Machine-learning estimates, not calculations

CaGe2O5(100) (P-1) with a W(110) (Im-3m) overlayer by ML-r²SCAN+rVV10 (remark: this method failed a lab check: work of separation) -> work of separation 2.15 J/m²
MoO2(10-1) (P2_1/c) with a Ni2Si(001) (Pnma) overlayer by ML-r²SCAN+rVV10 -> work of separation 1.96 J/m²
Li2S(111) (Fm-3m) with a Bi4O7(010) (P-1) overlayer by ML-r²SCAN+rVV10 -> work of separation 0.9 J/m²
Fdd2 Sr3P4(100) on I4/mmm Ba2SnO4(001) by ML-r²SCAN+rVV10 -> work of separation 0.57 J/m²
Fm-3m Au(110) on P-31c Ti3O(10-11) by ML-r²SCAN+rVV10 -> work of separation 4.07 J/m²
AlGa3N4(010) (Cm) [wurtzite (11-20)] with a WO3(001) (P4/nmm) overlayer by ML-r²SCAN+rVV10 -> work of separation 0.96 J/m²
ThGe(100) (Fm-3m) with a LaPb3(100) (Pm-3m) overlayer by ML-r²SCAN+rVV10 -> work of separation 1.44 J/m²
InSe(0001) (R3m) with a Mg(0001) (P6_3/mmc) overlayer by ML-r²SCAN+rVV10 (remark: this method failed a lab check: work of separation) -> work of separation 0.28 J/m²
I-4 Ni3P(110) on I4/mcm Zr2Ni(101) by ML-r²SCAN+rVV10 -> work of separation 3.73 J/m²
CeO2(111) (Fm-3m) with an Y4C5(010) (Pbam) overlayer by ML-r²SCAN+rVV10 (remark: this method failed a lab check: work of separation) -> work of separation 2.59 J/m²
I4/mmm ZrAl3(001) on P63/mmc Ho(10-10) by ML-r²SCAN+rVV10 -> work of separation 2.9 J/m²
CuCl(111)A (F-43m) with a Si3N4(0001) (P6_3/m) overlayer by ML-r²SCAN+rVV10 -> work of separation 1.33 J/m²
KF(100) (Fm-3m) with a Co2Si(001) (Pnma) overlayer by ML-r²SCAN+rVV10 (remark: this method failed a lab check: work of separation) -> work of separation 0.49 J/m²
HfO2(110) (Pca2_1) with a Gd2Sn2O7(110) (Fd-3m) overlayer by ML-r²SCAN+rVV10 -> work of separation 2.01 J/m²
Cu2SiSe3(010) (Cc) with a CaI2(0001) (P-3m1) overlayer by ML-r²SCAN+rVV10 -> work of separation 0.19 J/m²
ZrO2(001) (P4_2/nmc) with a BN(100) (F-43m) overlayer by ML-r²SCAN+rVV10 -> work of separation 4.45 J/m²
MgSb2O6(100) (P4_2/mnm) with a MoB(001) (I4_1/amd) overlayer by ML-r²SCAN+rVV10 (remark: this method failed a lab check: work of separation) -> work of separation 2.14 J/m²
V3Si(110) (Pm-3n) with a TbMg(110) (Pm-3m) overlayer by ML-r²SCAN+rVV10 -> work of separation 2.9 J/m²
TiSi2(010) (Fddd) with a Nb4O5(101) (P4_2/nmc) overlayer by ML-r²SCAN+rVV10 -> work of separation 2.4 J/m²
CdZnTe2(001) (P-4m2) [zincblende (100)] with a FePd(001) (P4/mmm) overlayer by ML-r²SCAN+rVV10 (remark: this method failed a lab check: work of separation) -> work of separation 1.83 J/m²
CuGaO2(01-12) (R-3m) with an Ag(110) (Fm-3m) overlayer by ML-r²SCAN+rVV10 (remark: this method failed a lab check: work of separation) -> work of separation 0.99 J/m²
AlP(111)A (F-43m) with a TaN(10-10) (P-62m) overlayer by ML-r²SCAN+rVV10 (remark: this method failed a lab check: work of separation) -> work of separation 2.66 J/m²
MnTe(0001) (P6_3/mmc) with a PdTe2(0001) (P-3m1) overlayer by ML-r²SCAN+rVV10 (remark: this method failed a lab check: work of separation) -> work of separation 0.53 J/m²
Fm-3m Th(100) on P63/mmc Sm(0001) by ML-r²SCAN+rVV10 -> work of separation 2.11 J/m²